Machine-learning estimates, not calculations

| Formula | Space group | Case | Functional | Remark | Transition level above valence band (+2/+1) [eV] |
|---|---|---|---|---|---|
| monoclinic HfO2 | P21/c | Sc_Hf-N_i complex | ML-predicted HSE06 | shallow levels aren't counted | 1.41 |